Read every value below as a machine-learned estimate of what the stated method would give, not as a calculation or measurement. Some random noise has been added.

Evaluating the relaxed adhesion energy (work per area to split the interface, minimized over which surface keeps the impurity) for Pb(111) on AlF3(01-12) (rhombohedral trifluoride structure) with C at an areal density of 8.3 nm^-2 between them (remark: this method failed a lab check: a work of adhesion's change between two substrates) with estimated r2SCAN+rVV10 gives 0.5 J/m².
Based on estimated r2SCAN, the work of separation (relaxed separated slabs minus the joined interface, per unit area, with the impurity on its preferred side) for an interface holding a sheet density of 1.1e15 Si atoms per cm² between Au(001) and aluminium diboride-type ScB2(10-11) (remark: not checked against measurements) is estimated at 1.75 J/m².
Within estimated r2SCAN+rVV10, the relaxed work of separation (impurity left on the energetically preferred surface) for the Cu(111)-on-Zr-ended ZrB2(0001) (aluminium diboride structure) interface carrying a sheet density of 8.2e14 F atoms per cm² (remark: this method has passed no lab check, and failed one on pairs that react) comes to 0.98 J/m².
If estimated r2SCAN+rVV10 is used for an overlayer of Cu(111) on Ta-ended Ta2N(0001) (ε-Fe2N structure) with 6.9 atoms of Cl per square nanometre at the buried interface (remark: this method has passed no lab check, and failed one on pairs that react), the resulting impurity-modified work of separation is 0.41 J/m².
For the interfacial work of separation for LiCl(110) (rock salt structure) covered first with a sheet density of 1.3e15 C atoms per cm² and then with TiAl(101) (remark: this method failed a lab check: a work of adhesion's change between two substrates), the estimated r2SCAN+rVV10 value is 0.60 J/m2.
For ZrO2(-111) (baddeleyite structure) coated with Ag(001), with C at 9.0 atoms per nm² at the boundary (remark: not checked against measurements), the relaxed separation energy per unit area expected from estimated r2SCAN is about 0.04 J/m².
If estimated r2SCAN is used for the Rh(111)-on-baddeleyite-type ZrO2(-111) interface carrying a sheet density of 8.3e14 F atoms per cm² (remark: not checked against measurements), the resulting relaxed work of separation (cost per unit area of detaching the film, with the impurity on the more favourable face) is 1.2 J/m².
Estimated r2SCAN puts the relaxed work of adhesion for the Ag(111)/Hf-ended aluminium diboride-type HfB2(0001) boundary decorated with 1.3e15 C atoms per square centimetre (remark: not checked against measurements) at 1.21 J/m2.
